Source of all values: a machine-learned model estimating the named method's output, not calculations or measurements. Some random noise has been added.

The ML-estimated HSE06 value of the binding energy (neutral pair relative to its separate neutral parts, positive if bound) for the first-neighbour pair formed by an extra Cu atom between lattice sites and one F atom in an interstitial position in Si (Fd-3m) is about 0.8 eV.
If ML-estimated r2SCAN is used for Sb on a host lattice site sitting between the LaSi2 film and the Ge(001) surface (remark: an idealized interface), the resulting interface segregation energy is about -1.5 eV.
ML-estimated r2SCAN predicts the segregation energy (minimum dopant energy over interface sites minus its energy within the semiconductor) for C substituting for Si where ScGa meets SiGe(001) (remark: an idealized interface) to be -0.2 eV.
Result for an interstitial Au atom at the boundary between Ge(001) and a film of HfSi2 (remark: an idealized interface), ML-estimated r2SCAN level, segregation energy (best interface site versus semiconductor bulk, negative values favour pile-up): -3.3 eV.
The ML-estimated HSE06 prediction for the pair binding energy of the first-neighbour pair formed by Zr at an interstitial site and the Br-on-Si substitution in SiGe (remark: all defects neutral) is 2.27 eV.
The binding energy obtained with ML-estimated HSE06 for the Al interstitial immediately neighbouring a single Ta interstitial in Si (Fd-3m) (remark: all defects neutral) is 0.96 eV.
The value we adopt for the ML-estimated HSE06 trapping energy (energy released when the neutral cluster binds one more neutral interstitial) of one Li atom in an interstitial position attached to a complex of one vacancy and one Sn on adjoining lattice sites in germanium is 1.4 eV.
